Calculated results with some random noise added

Calculations on the first-neighbour pair formed by the Be-on-Si substitution and S occupying one C site in 4H-SiC in P63mc with approximate HSE06 yield a binding energy for Be_Si(-2) + S_C(+2) → Be_Si–S_C(0) of 3.47 eV.

With approximate HSE06, we obtain for La on Hf's site next to Sr on Hf's site in monoclinic HfO2 (remark: the host may rearrange around La_Hf–Sr_Hf(0); the host may rearrange around Sr_Hf(0)) a binding energy in the neutral charge state of 0.52 eV.

With approximate HSE06, we obtain for the nearest-neighbour pair of substitutional Sc on the Ga site and an extra Be atom between lattice sites in wurtzite GaN in P63mc a binding energy for all-neutral constituents of 0.45 eV.

With approximate HSE06, we obtain for the nearest-neighbour pair of P substituting for Ge and the B-on-Si substitution in zinc-blende SiGe in F-43m (an ordered alloy) (remark: B_Si–P_Ge(0) can rearrange into a lower defect; B_Si(-1) can rearrange into a lower defect) a pair binding energy (B_Si(-1) + P_Ge(+1) → B_Si–P_Ge(0)) of 0.35 eV.

With approximate HSE06, we obtain for substitutional O on the N site next to interstitial N in wurtzite AlN (remark: O_N–N_i(-2) has rearranged away from the named sites) an energy released by the reaction O_N(+1) + N_i(-3) → O_N–N_i(-2) of 4.79 eV.

With approximate HSE06, we obtain for the Si_Y-V_O complex in cubic Y2O3 in Ia-3 a binding energy (positive if they attract) (Si_Y(-1) + v_O(0) → Si_Y–v_O(-1)) of 0.92 eV.

Calculations on As on Ga's site next to a vacancy of Ga in zinc-blende GaAs in F-43m with approximate HSE06 (remark: As_Ga–v_Ga(+1) can rearrange into a lower defect; As_Ga–v_Ga can rearrange into a lower defect; v_Ga can rearrange into a lower defect) yield a binding energy at E_F = the valence band's top of 0.41 eV.

With approximate HSE06, we obtain for the Na_Mg-H_i complex in MgO in Fm-3m a binding energy (positive if they attract) (between neutral defects) of 5.82 eV.

With approximate HSE06, we obtain for the F_O-Ge_La pair in hexagonal La2O3 an energy lowering upon pairing, F_O(-1) + Ge_La(-3) → F_O–Ge_La(-4) of 1.65 eV.

With approximate HSE06, we obtain for the nearest-neighbour pair of Ga at a site normally held by Hf and W at a site normally held by Hf in Hf0.5Zr0.5O2 in hafnia's polar orthorhombic form, with Hf and Zr in alternate (001) planes (remark: a level of Ga_Hf–W_Hf may be missing) a binding energy of the +2 complex of 0.43 eV.

Calculations on B on Si's site next to N on O's site in hafnon (HfSiO4) with approximate HSE06 (remark: B_Si–N_O(+1) has rearranged away from the named sites) yield a binding energy (positive if they attract) (B_Si(0) + N_O(+1) → B_Si–N_O(+1)) of 2.86 eV.

With approximate HSE06, we obtain for S on the O site paired with Sn replacing a Si atom in low quartz (SiO2) a binding energy (positive if they attract) (S_O(0) + Sn_Si(0) → S_O–Sn_Si(0)) of 0.75 eV.

With approximate HSE06, we obtain for a vacant Cd site adjacent to F on the Te sublattice in zinc-blende CdTe a binding energy (positive if they attract) (F_Te(+1) + v_Cd(0) → F_Te–v_Cd(+1)) of 1.03 eV.

Calculations on a complex of a Re atom occupying a W site and a H interstitial in 2H-WS2 in P63/mmc with approximate HSE06 (remark: the donor level of Re_W is probably too deep) yield a binding energy associated with Re_W(+1) + H_i(+1) → Re_W–H_i(+2) of -0.65 eV.

Calculations on a C_O substitution next to substitutional Fe on the Ga sublattice in β-Ga2O3 with approximate HSE06 yield a binding energy (positive if they attract) (Fermi level at mid-gap) of 0.6 eV.

Calculations on the nearest-neighbour configuration of Al at a site normally held by Ge and a single Ga atom replacing Ge in rutile GeO2 in P42/mnm with approximate HSE06 yield a charge-conserving binding energy for Al_Ge(0) + Ga_Ge(-1) → Al_Ge–Ga_Ge(-1) of 0.19 eV.